Surrogate-model predictions

Task: estimate the estimated HSE06 result for P on Si's site next to a vacancy of Si in 4H-SiC (space group P63mc) (remark: shallow levels aren't counted).
Answer: transition level below conduction band (-2/-3) 0.35 eV

Task: estimate the ML-HSE06 result for substitutional Ti on the Hf sublattice beside Re in place of one Hf atom in monoclinic HfO2 (remark: shallow levels aren't counted).
Answer: thermodynamic charge transition level (-2/-3) from the valence band 5.28 eV

Task: estimate the ML-estimated HSE06 result for Ni on the Zr sublattice and an extra H atom between lattice sites side by side in monoclinic ZrO2.
Answer: binding energy for Ni_Zr(-3) + H_i(-1) → Ni_Zr–H_i(-4) -0.13 eV

Q: What does surrogate HSE06 give for the nearest-neighbour pair of an interstitial Cu atom and the O_i defect in α-Al2O3?
A: The pair binding energy (Cu_i(+1) + O_i(-2) → Cu_i–O_i(-1)) is 1.38 eV.

Task: estimate the estimated HSE06 result for the Sc_C-Co_i pair in diamond.
Answer: charge-conserving binding energy for Sc_C(-1) + Co_i(+1) → Sc_C–Co_i(0) 2.14 eV

Q: What does estimated HSE06 give for Li on Al's site next to Se on N's site in wurtzite AlN (space group P63mc) (remark: shallow levels aren't counted)?
A: The transition level above valence band (+2/+1) is 1.14 eV.